ML-r²SCAN+rVV10 shifted to the HSE06 gap gives C6H13Cl2NO2PdS in P-1 an Abbe coefficient of 33.0.